Q: What does ML-r2SCAN+rVV10 on a learned potential's paths give for diffusion of interstitial selenium in Rb2BaThSe4 (P2/m) (path: the easiest)?
A: The migration barrier is 0.5 eV.

Q: What does ML-r2SCAN on a learned potential's paths give for titanium vacancy hopping in Ti3Nb2Ga (P-3m1) (path: the easiest)?
A: The migration barrier is 0.6 eV.

Q: What does ML-HSE06 on a learned potential's paths give for oxygen vacancy hopping in iron(III) oxide (Fe2O3) (R-3c) (ion charge: -2, path: the easiest)?
A: The migration barrier is 1.3 eV.

Task: estimate the ML-HSE06 on a learned potential's paths result for diffusion of interstitial copper in Ba2CuInS4 (Pna21) (ion charge: 1, path: the easiest).
Answer: migration barrier 0.3 eV

Q: What does ML-r2SCAN on a learned potential's paths give for W migration by the vacancy mechanism in Zr2W3Re (P63/mmc) (path: the easiest)?
A: The migration barrier is 2.3 eV.

Task: estimate the ML-r2SCAN on a learned potential's paths result for O migration by the vacancy mechanism in SnGeO4 (P-1) (charge: -2, path: the easiest).
Answer: migration barrier 1.2 eV

Task: estimate the ML-r2SCAN on a learned potential's paths result for Cu migration by the interstitial mechanism in CuTe (P63/mmc) (path: the easiest).
Answer: migration barrier 0.2 eV

Task: estimate the ML-HSE06 on a learned potential's paths result for diffusion of interstitial sodium in NaLi5Zn3S6 (P31m) (ion charge: 2, path: the easiest).
Answer: migration barrier 0.4 eV